Surrogate-model predictions for real and hypothetical materials:

ML-HSE06 with spin–orbit coupling predicts that In0.5Ga0.5As0.625P0.375/Al0.5625Ga0.4375As on InAs0.1875P0.8125(001) (remark: this method failed a lab check) has a hole barrier from the first layer into the second of 0.05 eV. ML-r²SCAN+rVV10 gives Y4AgTe2Se (space group P2/m) a shear modulus of 31.2 GPa. ML-r2SCAN predicts that trigonal ZnSnTeO6 (space group P321) has a mean electron mass of 0.257 m_e. ML-r2SCAN predicts that triclinic potassium platinum arsenide (KPt4As6) (space group P1) has a mean electron mass of 0.35 m_e. ML-r²SCAN+rVV10 gives monoclinic CrO2(O2) (space group C2/m) (remark: without LO-TO splitting) a top optical phonon of 1508 cm-1. ML-r2SCAN gives a dilute Ru solute in Rh (space group Fm-3m) a heat of solution from its element of 0.11 eV. ML-r2SCAN gives the (001) surface of tetragonal Sm16GeS15 (space group P4/mmm) a surface energy of 0.67 J/m2. ML-r²SCAN+rVV10 gives Sb(0001) on top of SrO-terminated SrTiO3(001) (remark: this method failed a lab check) a work of separation of 0.36 J/m². ML-r2SCAN gives MgTeO3 (space group P6322) a static permittivity of 8.3. ML-r2SCAN gives Al2Fe3AgRu6 (space group Pmmn) a plasma frequency of 2.83 eV. an ML model of a learned potential predicts that melt-quenched amorphous (SiO2)0.639(Y2O3)0.293(Ta2O5)0.068 has a density of 4.21 g/cm³. ML-r2SCAN predicts that orthorhombic scandium niobium iron oxide (ScNb8Fe3O26) (space group Pmma) has an electronic permittivity of 6.07. ML-r²SCAN with hybrid band edges gives amorphous Be0.9Er0.1O1.05 on top of GaN (remark: a learned potential made the glass; this method failed a lab check; 4f levels left out) an electron barrier of 2.75 eV. ML-r2SCAN predicts that the (103) surface of tetragonal Pu2N2Te (space group I4/mmm) (from the bulk band edges) has an ionization energy of 4.14 eV. ML-r²SCAN+rVV10 predicts that melt-quenched amorphous (Al2O3)0.54(In2O3)0.27(Ta2O5)0.19 (remark: a learned potential made the glass) has a formation energy of -2.81 eV/atom. ML-r2SCAN gives rhombohedral palladium platinum sulfide (PdPt2S6) (space group R3m) an electronic permittivity by r2SCAN of 15.0. ML-r²SCAN+rVV10 predicts that ZnSiB5 (space group C2) has a bulk modulus of 163 GPa. ML-r2SCAN gives orthorhombic tin holmium gold sulfide (SnHoAuS3) (space group Cmcm) an energy of formation of -1.13 eV/atom. ML-r²SCAN+rVV10 predicts that trigonal ordered Cs0.75KRb0.25NaAs (space group P-3m1) has an energy of formation of -0.51 eV/atom. ML-r2SCAN gives the (010) surface of monoclinic CsTa(PO4)2 (space group C2/m) (from the bulk band edges) an ionization energy of 8.09 eV. ML-r²SCAN, quasi-harmonic to first order gives hexagonal tantalum vanadium gallium carbide (TaVGaC) (space group P-6m2) a mean linear thermal expansion at 300 K by r2SCAN of 7.1 10⁻⁶/K. ML-r2SCAN predicts that melt-quenched amorphous Si0.79Ti0.12Y0.09O1.17N0.52 (remark: a learned potential made the glass) has a formation energy of -2.36 eV/atom. ML-r2SCAN predicts that As and Ca on each other's sites in Ca2AsN3 (space group Cmc21) (charge: 0) has an energy to exchange two nearby atoms of 4.29 eV. ML-r2SCAN predicts that TaMoN on AlGaSb2(110) has an interface energy of 0.43 J/m².